Machine-learning estimates, not calculations

- film of CrO₂ (100) on VNi₃ (101): ML-predicted r2SCAN+rVV10 separation work 3.35 J/m²
- film of NiSb₂ (101) on Ti₅Si₄ (100): ML-predicted r2SCAN+rVV10 separation work 2.45 J/m²
- I41/amd ThCl4(101) on R-3m NaInSe2(11-20): ML-predicted r2SCAN+rVV10 separation work 0.51 J/m²
- film of W₅Si₃ (100) on LaPb₃ (100): ML-predicted r2SCAN+rVV10 separation work 2.14 J/m²
- film of CrB (010) on InP (110): ML-predicted r2SCAN+rVV10 (remark: this method failed a lab check: work of separation) separation work 2.85 J/m²
- film of RbHoS₂ (112̄0) on Si (100): ML-predicted r2SCAN+rVV10 separation work 1.1 J/m²
- film of BaZnO₂ (101̄2) on SiSe₂ (010): ML-predicted r2SCAN+rVV10 separation work 0.38 J/m²
- film of Ni₃Si (100) on TaAs₂ (201̄): ML-predicted r2SCAN+rVV10 separation work 3.57 J/m²
- film of TaO₂ (100) on Nb₃Ge (110): ML-predicted r2SCAN+rVV10 separation work 2.3 J/m²
- CuAl2-type Ta₂Si (112)–Mo (110) interface: ML-predicted r2SCAN+rVV10 (remark: this method has passed no lab check, and failed one on pairs that react) ideal work of separation (W_sep) 4.6 J/m²
- film of Ag₂ZnSiS₄ (010) on hexagonal ZnS (101̄0): ML-predicted r2SCAN+rVV10 separation work 0.59 J/m²
- film of TiSe₂ (0001) on NbAs (101): ML-predicted r2SCAN+rVV10 separation work 0.76 J/m²
- film of ScSb (100) on KLaTe₂ (101̄4): ML-predicted r2SCAN+rVV10 (remark: this method failed a lab check: work of separation) separation work 0.51 J/m²
- film of NbGa₃ (001) on Ta₂Te₃ (201̄): ML-predicted r2SCAN+rVV10 separation work 0.73 J/m²
- Fm-3m GeTe(100) on Pnma YF3(010): ML-predicted r2SCAN+rVV10 separation work 0.3 J/m²
- film of CdZnTe₂ (100) [zincblende (110)] on B₆As (0001): ML-predicted r2SCAN+rVV10 separation work 1.31 J/m²
- film of LaCu₂ (0001) on Cu₃PSe₄ (010): ML-predicted r2SCAN+rVV10 (remark: this method failed a lab check: work of separation) separation work 2.47 J/m²
- film of NaTmS₂ (101̄4) on Li₂S (110): ML-predicted r2SCAN+rVV10 separation work 0.67 J/m²
- film of Fe (110) on 6H SiC (0001)A: ML-predicted r2SCAN+rVV10 (remark: this method failed a lab check: work of separation) separation work 3.05 J/m²
- P63mc Ru7B3(10-10) on Pm-3m ScRh3(100): ML-predicted r2SCAN+rVV10 separation work 4.46 J/m²
- film of TiSe (101̄0) on HfTe₂ (0001): ML-predicted r2SCAN+rVV10 separation work 0.31 J/m²
- film of Ta₂C (0001) on NbGe₂ (0001): ML-predicted r2SCAN+rVV10 separation work 4.67 J/m²
- Fm-3m TiN(100) on F-43m InP(110): ML-predicted r2SCAN+rVV10 (remark: this method failed a lab check: work of separation) separation work 0.85 J/m²
- film of LiO (101̄0) on Ba₂Bi₂O₅ (100): ML-predicted r2SCAN+rVV10 separation work 0.65 J/m²
- film of BaMg₂P₂ (0001) on NiF₂ (110): ML-predicted r2SCAN+rVV10 separation work 0.8 J/m²
- film of CaPtF₆ (011̄2) on InN (101̄0): ML-predicted r2SCAN+rVV10 separation work 0.96 J/m²
- film of Zr₂InN (0001) on Ti₃InN (111): ML-predicted r2SCAN+rVV10 separation work 4.06 J/m²
- P63/mmc Ru2B3(10-11) on P63/mmc Tl(10-10): ML-predicted r2SCAN+rVV10 separation work 1.75 J/m²
- film of NbSi₂ (0001) on SnO₂ (100): ML-predicted r2SCAN+rVV10 (remark: this method failed a lab check: work of separation) separation work 2.21 J/m²
- Ga₂O₃ (112̄0) (corundum type)–Ce (001) interface: ML-predicted r2SCAN+rVV10 (remark: this method failed a lab check: a work of adhesion's change between two substrates) ideal work of separation (W_sep) 3.04 J/m²
- film of NiAl (110) on Hf₅Al₃N (101̄1): ML-predicted r2SCAN+rVV10 separation work 3.02 J/m²
- Pm-3m ZrIr3(100) on I4/mmm Rb2HgO2(001): ML-predicted r2SCAN+rVV10 (remark: this method failed a lab check: work of separation) separation work 1.36 J/m²